* BaO₉TeW₂ (P2₁, #4), K replacing Ba: ML-r2SCAN with HSE06 band edges (remark: further charges may be stable) E(0/1−) - E_VBM 1.02 eV
* IrSi(110) surface (P2₁3, #198): ML-r2SCAN meta-GGA work function φ 5.13 eV
* I₆In₂PbTl₂ (P2₁/c, #14): ML-r2SCAN+rVV10 effective hole mass 0.62 m0
* B₂Co₂Nb (I4/mmm, #139): ML-HSE06 hybrid DFT predicted energy band gap 0.00 eV